Within ML-PBEsol, the (110) surface of TiMnRu2 in Fm-3m is found to have a WF of 4.65 eV. Within ML-r2SCAN, the (221) surface of Th8O5 in C2/m is found to have a WF of 2.89 eV. a (10-12)-oriented HfTi2N3 surface in P-3m1 was studied in ML-r2SCAN, where its WF equals 2.45 eV. a (101)-oriented MgZn2Fe2Si6Os2 surface in Fmm2 was studied in ML-r2SCAN, where its WF equals 4.52 eV. a (001)-oriented LaIr4Sn6 surface in I-42m was studied in ML-r2SCAN, where its WF equals 4.18 eV. The (10-10) surface of LiCo2SiO2 in P63/mmc was studied in ML-r2SCAN, where its WF equals 3.82 eV. Within ML-r2SCAN, the (211) surface of Y2Mo2O7 in Fd-3m is found to have a WF of 3.83 eV. Within ML-r²SCAN+rVV10, a (111)-oriented RuIn2 surface in Fddd is found to have a WF of 4.29 eV. a (100)-oriented BaRuAl4 surface in Pmma was studied in ML-r2SCAN, where its WF equals 3.44 eV. a (100)-oriented titanium carbide surface in Fm-3m was studied in ML-r2SCAN, where its WF equals 4.64 eV. a (110)-oriented Ta3Co surface in Fm-3m was studied in ML-r²SCAN+rVV10, where its WF equals 4.68 eV. a (0001)-oriented YSc2Pd4Al surface in R-3m was studied in ML-r2SCAN, where its WF equals 3.15 eV.